Estimates for ideal, clean interfaces

Calculations on orthorhombic Pd2B (010)/tetragonal Ni2B (101) with surrogate r²SCAN+rVV10 yield a separation work of 3.8 J/m^2.

With surrogate r²SCAN+rVV10, we obtain for cubic ThN (100)/trigonal MgI2 (0001) (remark: this method failed a lab check: work of separation) a separation work of 0.5 J/m^2.

With surrogate r²SCAN+rVV10, we obtain for P6/mmm BaAg5(10-10) on I-42d CdSnP2(101) (remark: this method failed a lab check: work of separation) a separation work of 1.6 J/m^2.

With surrogate r²SCAN+rVV10, we obtain for hexagonal Ti3Al (10-10)/tetragonal BaHBr (001) (remark: this method failed a lab check: work of separation) a separation work of 0.9 J/m^2.

Calculations on orthorhombic W2C (010)/orthorhombic MoP2 (021) with surrogate r²SCAN+rVV10 yield a separation work of 3.4 J/m^2.

With surrogate r²SCAN+rVV10, we obtain for R-3m Sr3V2O8(0001) on Fddd RuAl2(101) a separation work of 0.7 J/m^2.

Calculations on Cmcm YSi(010) on P63/mmc BaAgP(11-20) with surrogate r²SCAN+rVV10 (remark: this method failed a lab check: work of separation) yield a separation work of 1.4 J/m^2.

With surrogate r²SCAN+rVV10, we obtain for cubic ZnGa2O4 (100)/cubic CsBr (110) a separation work of 0.7 J/m^2.